Surrogate-model predictions

{"compound": "HfSiO4", "space_group": "I41/amd", "system": "P migration by the vacancy mechanism, zircon-type, on O's site, paired with a vacancy of O, charge +3", "method": "ML-estimated HSE06", "migration barrier [eV]": 2.59}
{"compound": "cubic Y2O3", "space_group": "Ia-3", "system": "N on O's site next to W on Y's site", "method": "surrogate HSE06", "E_bind (Fermi level in the middle of the gap, energy released on pairing) [eV]": 1.82}
{"compound": "β-CSi", "system": "(Ge_Si + O_i) complex", "method": "estimated HSE06", "remark": "shallow levels aren't counted", "donor level (+/0) above Ev [eV]": 0.3}
{"compound": "monoclinic HfO2", "space_group": "P21/c", "system": "Mn on Hf's site next to interstitial F", "method": "ML-predicted HSE06", "remark": "shallow levels aren't counted", "double acceptor level (−/2−) above Ev [eV]": 2.14}